Predictions of a model fitted to DFT for materials that may not exist.

ML-r2SCAN shifted to the HSE06 gap run on FeTiNbO6 (space group P42nm) finished: direct absorption coefficient at 589 nm = 0.0 per μm
ML-r2SCAN+rVV10 shifted to the HSE06 gap run on Ga3Al3Na4N6 (space group P21/c) finished: direct absorption coefficient at 589 nm = 0.1 per μm
ML-r2SCAN shifted to the HSE06 gap+SOC run on Cs12K7Mg4Bi3Sb6 (space group P-6m2) finished: direct absorption coefficient at 589 nm = 20.7 per μm
ML-r2SCAN shifted to the HSE06 gap run on MnSrF6 (space group R-3) finished: direct absorption coefficient at 589 nm = 0.0 per μm
ML-r2SCAN+U shifted to the HSE06 gap run on Ti3Ba2Cs9O24 (space group P3m1) finished: direct absorption coefficient at 589 nm = 0.0 per μm
ML-r2SCAN shifted to the HSE06 gap run on CoLaO2 (space group P63/mmc) finished: direct absorption coefficient at 589 nm = 1.4 per μm
ML-r2SCAN shifted to the HSE06 gap run on BiPO4 (bismuth(III) phosphate) (space group I41/amd) finished: direct absorption coefficient at 589 nm = 0.0 per μm
ML-r2SCAN shifted to the HSE06 gap run on SrCl2F8 (space group I422) finished: direct absorption coefficient at 589 nm = 0.0 per μm
ML-r2SCAN shifted to the HSE06 gap run on BiCu3Al6RaO16 (space group P-1) finished: direct absorption coefficient at 589 nm = 0.0 per μm
ML-r2SCAN+rVV10 shifted to the HSE06 gap run on Sr2GdI7 (space group P21/c) finished: direct absorption coefficient at 589 nm = 0.0 per μm
ML-r2SCAN+U shifted to the HSE06 gap run on Li3FeC(Nb2O7)2 (space group P1) finished: direct absorption coefficient at 589 nm = 0.0 per μm
ML-r2SCAN+U shifted to the HSE06 gap run on Co3MnH6O6F2 (space group P-1) finished: direct absorption coefficient at 589 nm = 0.0 per μm
ML-r2SCAN+rVV10 shifted to the HSE06 gap run on Ba3GaSb3 (space group Cmce) finished: direct absorption coefficient at 589 nm = 22.0 per μm
ML-r2SCAN+rVV10 shifted to the HSE06 gap run on ScN2H6Br3 (space group Pc) finished: direct absorption coefficient at 589 nm = 0.0 per μm
ML-r2SCAN+rVV10 shifted to the HSE06 gap run on Fr5K6EuAl3Cl22 (space group Cmmm) finished: direct absorption coefficient at 589 nm = 0.0 per μm
ML-r2SCAN+rVV10 shifted to the HSE06 gap run on Pu4Y2Ca3Rb6Se2S13 (space group C2/m) finished: direct absorption coefficient at 589 nm = 0.1 per μm